Estimated by a model fitted to DFT

## VIr₃(110)/zinc-blende boron nitride (110)
ML-predicted r2SCAN+rVV10 results
remark: this method failed a lab check: work of separation
work of separation per unit area: 3.1 J m-2

## TaNi₂(110)/calcium(110)
ML-predicted r2SCAN+rVV10 results
work of separation per unit area: 2.2 J m-2

## nickel(001)/rock salt-structured hafnium carbide (110)
ML-predicted r2SCAN+rVV10 results
remark: this method has passed no lab check, and failed one on pairs that react
interface separation energy: 4.7 J m-2

## silver gallium telluride (110)/arsenic triselenide (010)
ML-predicted r2SCAN+rVV10 results
work of separation per unit area: 0.3 J m-2

## hexagonal niobium nitride (101̄0)/platinum diselenide (0001)
ML-predicted r2SCAN+rVV10 results
work of separation per unit area: 0.4 J m-2

## I4/mcm Ba3SiO5(001) on I41/a SrZnF4(101)
ML-predicted r2SCAN+rVV10 results
work of separation per unit area: 1.2 J m-2

## NbGa₃(101)/lead iodide (0001)
ML-predicted r2SCAN+rVV10 results
remark: this method failed a lab check: work of separation
work of separation per unit area: 0.5 J m-2

## titanium disilicide (010) [Cmcm]/IrGe(001)
ML-predicted r2SCAN+rVV10 results
work of separation per unit area: 3.1 J m-2

## Al₃Sc(111)/wurtzite-structured beryllium oxide (112̄0)
ML-predicted r2SCAN+rVV10 results
remark: this method failed a lab check: a work of adhesion's change between two substrates
interface separation energy: 0.6 J m-2

## SrTl(100)/zirconium triselenide (001)
ML-predicted r2SCAN+rVV10 results
remark: this method failed a lab check: work of separation
work of separation per unit area: 1.8 J m-2

## zirconium(101̄0)/Ge₄As₂Te₇(0001)
ML-predicted r2SCAN+rVV10 results
remark: this method failed a lab check: work of separation
work of separation per unit area: 2.7 J m-2

## palladium(001)/orthorhombic perovskite-structured calcium zirconate (001)
ML-predicted r2SCAN+rVV10 results
remark: this method failed a lab check: a work of adhesion's change between two substrates
interface separation energy: 1.4 J m-2

## TaNi₂(001)/copper(100)
ML-predicted r2SCAN+rVV10 results
work of separation per unit area: 3.8 J m-2

## Cmcm Sr3Sn2O7(100) on Pnma CsPbBr3(010)
ML-predicted r2SCAN+rVV10 results
work of separation per unit area: 0.9 J m-2

## Hf₃AlN(021)/SrMg₂N₂(0001)
ML-predicted r2SCAN+rVV10 results
remark: this method failed a lab check: work of separation
work of separation per unit area: 2.1 J m-2

## tungsten disilicide (001)/barium magnesium tungstate (110)
ML-predicted r2SCAN+rVV10 results
remark: this method failed a lab check: work of separation
work of separation per unit area: 1.6 J m-2

## scandium monosilicide (010)/titanium ditelluride (0001)
ML-predicted r2SCAN+rVV10 results
work of separation per unit area: 1.3 J m-2

## palladium(001)/Sn-terminated orthorhombic perovskite-structured calcium stannate (010)
ML-predicted r2SCAN+rVV10 results
remark: this method failed a lab check: a work of adhesion's change between two substrates
interface separation energy: 2 J m-2

## tantalum carbide (100)/aluminum(110)
ML-predicted r2SCAN+rVV10 results
work of separation per unit area: 1.7 J m-2

## strontium orthotitanate (001)/Ba₂PdF₆(100)
ML-predicted r2SCAN+rVV10 results
work of separation per unit area: 0.8 J m-2

## P21/m Pt6Si5(001) on Cmcm YGe3(001)
ML-predicted r2SCAN+rVV10 results
work of separation per unit area: 2.5 J m-2

## I4/m Nb5Se4(110) on Fm-3m ZrO2(110)
ML-predicted r2SCAN+rVV10 results
remark: this method failed a lab check: work of separation
work of separation per unit area: 1.1 J m-2

## lead(111)/BaO-terminated cubic perovskite-structured barium stannate (001)
ML-predicted r2SCAN+rVV10 results
remark: this method failed a lab check: a work of adhesion's change between two substrates
interface separation energy: 0.5 J m-2

## Co₂Al₉(101)/titanium monosilicide (001)
ML-predicted r2SCAN+rVV10 results
work of separation per unit area: 3.1 J m-2

## NbAu₂(101̄0)/copper antimony disulfide (001)
ML-predicted r2SCAN+rVV10 results
remark: this method failed a lab check: work of separation
work of separation per unit area: 2.9 J m-2

## tin(110)/calcium selenide (100)
ML-predicted r2SCAN+rVV10 results
remark: this method failed a lab check: work of separation
work of separation per unit area: 0.4 J m-2

## platinum diselenide (0001)/selenium(101̄0)
ML-predicted r2SCAN+rVV10 results
remark: this method failed a lab check: work of separation
work of separation per unit area: 0.3 J m-2

## platinum(111)/MoSi-terminated A15-structured trimolybdenum silicide (001)
ML-predicted r2SCAN+rVV10 results
remark: this method has passed no lab check, and failed one on pairs that react
interface separation energy: 4.9 J m-2

## Pm-3n V3Ge(100) on P63/mmc Ti2InN(10-10)
ML-predicted r2SCAN+rVV10 results
work of separation per unit area: 2.1 J m-2

## palladium monotelluride (101̄0)/NbIr(110)
ML-predicted r2SCAN+rVV10 results
work of separation per unit area: 2.8 J m-2

## Fm-3m LaSb(100) on I4/mmm SnF4(001)
ML-predicted r2SCAN+rVV10 results
remark: this method failed a lab check: work of separation
work of separation per unit area: 0.9 J m-2

## sodium bromide (100)/magnesium iodide (011̄1)
ML-predicted r2SCAN+rVV10 results
work of separation per unit area: 0.3 J m-2